README: all listed values are machine-learned estimates of what the stated method would give and should not be cited as calculations or measurements. Some random noise has been added.

Note on the Zr_i defect at the interface that Si(001) forms with Ta2Ni (remark: an idealized interface): interfacial dopant segregation energy with surrogate r2SCAN is about -2.56 eV.
With surrogate r2SCAN, the energy of segregation (dopant at the optimal interface site minus dopant in the semiconductor) for Sr (fcc) on Si(111) with an interstitial Fe atom at the interface (remark: an idealized interface) is -1.6 eV.
We consider the defect in Si made by adding the W interstitial to the Ga4V cluster (remark: all defects neutral), for which the surrogate HSE06 incremental interstitial binding energy is 2.2 eV.
The surrogate HSE06 number for the complex binding energy (sum of the two neutral formation energies minus that of the neutral pair) of a single Mn interstitial as a nearest neighbour of W on the Zn sublattice in InGaZnO4 (P2/m) is 0.73 eV.
We report the surrogate HSE06 neutral-state binding energy for germanium containing one Ni atom in place of a host Ge atom and Al occupying one Ge site as nearest neighbours as about 0.2 eV.
Turning to zinc-blende BAs with one Al atom in an interstitial position sitting right next to the Co-on-B substitution, the surrogate HSE06 complex binding energy (sum of the two neutral formation energies minus that of the neutral pair) amounts to 2.27 eV.
Property: neutral-pair binding energy; system: Re substituting for Ge next to substitutional F on the Ge site in SiGe; surrogate HSE06 value: about 1.2 eV.
Our surrogate r2SCAN estimate of the interfacial work of separation for In(101) on Co2Si-type Ni2Si(210) with 4.8 Cl atoms per square nanometre where the two meet (remark: not checked against measurements) is 1.2 J/m2.
Applied to a pair of adjacent defects in Ge comprising a substitutional N atom and an interstitial B atom, surrogate HSE06 gives the complex binding energy (sum of the two neutral formation energies minus that of the neutral pair) as 3.8 eV.
